These calculated values have been blurred a little, so none is exact

1. monoclinic HfO2 (P21/c), substitutional Sr on the Hf site and Al occupying one Hf site on neighbouring sites: approximate HSE06 (remark: the host may rearrange around Al_Hf–Sr_Hf(0); the host may rearrange around Sr_Hf(0)) association energy for Al_Hf(0) + Sr_Hf(0) → Al_Hf–Sr_Hf(0) 1.25 eV
2. 4H-SiC (P63mc), vacancy on the C sublattice directly beside the Ge-on-Si substitution: approximate HSE06 fixed-charge binding energy (q = 0) 0.94 eV